Output of a DFT surrogate for possibly hypothetical materials (not calculations).

We ran ML-DFT (r2SCAN) on monoclinic rubidium uranium oxide Rb$_2$U$_2$O$_7$ (C2/m, No. 12) and found that its static dielectric constant is 12.
We ran ML-DFT (r2SCAN) on amorphous La$_{0.92}$Al$_{0.08}$O$_{1.206}$N$_{0.196}$ (remark: a learned potential made the glass) and found that its static dielectric constant is 27.
We ran an ML model of a dielectric-dependent hybrid + SOC on the interface of PbZr$_{0.25}$Ti$_{0.75}$O$_3$ with BiScO$_3$ (substrate: LaAlO$_3$(001)) (remark: this method failed a lab check) and found that its hole barrier from the first layer into the second is 0.1 eV.
We ran ML-r²SCAN+rVV10 on a PtP$_2$(100)/ZrSiO$_4$(110) junction (remark: this method failed a lab check) and found that its work of separation is 0.8 J/m².
When TiB on a Si(110) substrate, with Te segregation is calculated with ML-DFT (r2SCAN), the interface energy is 1.2 J/m².
We ran ML-r²SCAN with hybrid band edges on a Mg$_{0.7}$Zr$_{0.3}$O$_{1.3}$ gate dielectric on 4H-SiC (remark: a learned potential made the glass; this method failed a lab check) and found that its electron barrier is 0.4 eV.
When the Ag(111)/Mo$_5$Si$_3$(101) interface is calculated with ML-r²SCAN+rVV10 (remark: this method failed a lab check), the work of separation is 2.5 J/m².
We ran ML-DFT (r2SCAN) on trigonal Mg$_3$SeO$_6$ (P$\bar{3}$m1, No. 164) and found that its electron effective mass is 0.5 m_e.